These calculated values have been blurred a little, so none is exact

Q: What does approximate HSE06 give for Ca on Al's site next to a vacancy of Al in wurtzite AlN [P63mc] (remark: the host may rearrange around Ca_Al–v_Al(-1); Ca_Al–v_Al can rearrange into a lower defect; v_Al can rearrange into a lower defect)?
A: The pair binding energy (Ca_Al[1-] + v_Al[0] -> (Ca_Al-v_Al)[1-], > 0 is attractive) is 0.16 eV.

Task: estimate the approximate HSE06 result for diffusion of Y-site B via Y vacancies in rhombohedral YOF (q = -3) (remark: The lowest form's or the saddle's largest moves, in the smaller cell and then in HSE06, add up to over 0.8 Å, so HSE06's value is less sure).
Answer: ΔEm for migration in the (0 0 1) plane 2.83 eV

Task: estimate the approximate HSE06 result for Ta on Hf's site next to a vacancy of Hf in HfZrO4 [Pc] (an ordered alloy) (remark: the host may rearrange around Ta_Hf–v_Hf(0); the host may rearrange around v_Hf(-1); v_Hf can rearrange into a lower defect).
Answer: pair binding energy (Ta_Hf[1+] + v_Hf[1-] -> (Ta_Hf-v_Hf)[0], > 0 is attractive) 0.38 eV

Q: What does approximate HSE06 give for a complex of a Mg dopant on a Hf site and a Sn dopant on a Hf site (Mg_Hf–Sn_Hf) in monoclinic HfO2 [P21/c] (remark: the host may rearrange around Mg_Hf–Sn_Hf(+2); the host may rearrange around Mg_Hf–Sn_Hf(+1); a lower state of Mg_Hf–Sn_Hf(+1) may be missing)?
A: The (2+/1+) defect level above the top of the valence band is 0.47 eV.

Q: What does approximate HSE06 give for a complex of a N dopant on an O site and a Zr dopant on a Ga site (N_O–Zr_Ga) in β-Ga2O3?
A: The pair binding energy (neutral defects, > 0 is attractive) is 2.38 eV.

Task: estimate the approximate HSE06 result for Al on Y's site next to Al on Y's site in cubic Y2O3 [Ia-3].
Answer: pair binding energy (neutral defects, > 0 is attractive) 0.21 eV

Q: What does approximate HSE06 give for a complex of Si on the Hf site and a Ti dopant on a Hf site (Si_Hf–Ti_Hf) in HfSiO4 [I41/amd] (remark: the host may rearrange around Si_Hf–Ti_Hf(+2); the host may rearrange around Si_Hf(+2))?
A: The pair binding energy (p-type limit, EF = Ev, > 0 is attractive) is 0.59 eV.

Task: estimate the approximate HSE06 result for a complex of Zn on the Ga site and Zn on the Ga site (Zn_Ga–Zn_Ga) in InGaZnO4 [P2/m] (ordered alloy phase).
Answer: (1-/2-) defect level below the bottom of the conduction band 1.65 eV

Task: estimate the approximate HSE06 result for a complex of B at a substitutional site and the Mn interstitial (B_Si–Mn_i) in Si (remark: at or just beyond a band edge in HSE06).
Answer: (0/1-) defect level above the top of the valence band 0.92 eV

Q: What does approximate HSE06 give for migration of the Cu interstitial in rutile TiO2 (q = +2, unpaired electrons: 1)?
A: The E_mig along [0 0 1] is 0.2 eV.

Q: What does approximate HSE06 give for P on Si's site next to P on Si's site in 4H-SiC [P63mc]?
A: The (1+/0) defect level below the bottom of the conduction band is 0.25 eV.

Q: What does approximate HSE06 give for a complex of a C dopant on an O site and a Ti dopant on an Al site (C_O–Ti_Al) in corundum (Al2O3) (remark: C_O–Ti_Al(+5) may not be converged; C_O–Ti_Al(+4) may not be converged)?
A: The (5+/4+) defect level above the top of the valence band is 1.44 eV.

Task: estimate the approximate HSE06 result for F on O's site next to a vacancy of La in hexagonal La2O3 [P-3m1] (remark: F_O–v_La can rearrange into a lower defect).
Answer: (2-/3-) defect level above the top of the valence band 5.01 eV

Task: estimate the approximate HSE06 result for a complex of an Al dopant on a Ga site and a C dopant on a N site (Al_Ga–C_N) in GaN.
Answer: (0/1-) defect level above the top of the valence band 0.78 eV

Task: estimate the approximate HSE06 result for a complex of a Hf dopant on a Si site and a P dopant on a Si site (Hf_Si–P_Si) in α-quartz SiO2.
Answer: pair binding energy (Hf_Si[0] + P_Si[1+] -> (Hf_Si-P_Si)[1+], > 0 is attractive) -0.16 eV

Task: estimate the approximate HSE06 result for a complex of an Al dopant on a Mg site and a Ti dopant on a Mg site (Al_Mg–Ti_Mg) in MgO.
Answer: pair binding energy (Al_Mg[1+] + Ti_Mg[1+] -> (Al_Mg-Ti_Mg)[2+], > 0 is attractive) -0.47 eV